# Approximate values from a learned model

According to ML-r2SCAN+rVV10, amorphous Ga35S6Se59 (remark: a learned potential made the glass) has a density (d) of 4.54 g/cm^3.
At the ML-r2SCAN+rVV10 level, amorphous In0.71Sn0.29O1.645 (remark: a learned potential made the glass) shows a density (d) of 6.80 g/cm^3.
According to ML-r2SCAN+rVV10, amorphous Lu81N19 oxide (remark: a learned potential made the glass) has a density (d) of 8.60 g/cm^3.
At the ML-r2SCAN+rVV10 level, amorphous As4Hf32Se64 (remark: a learned potential made the glass) shows a density (d) of 7.83 g/cm^3.